> what's the room-temperature ML-estimated formation enthalpy of RhBr3 (rhodium bromide)?
-0.58 eV/atom
> what's the room-temperature ML-estimated band gap of Cs3H(SO4)2?
6.98 eV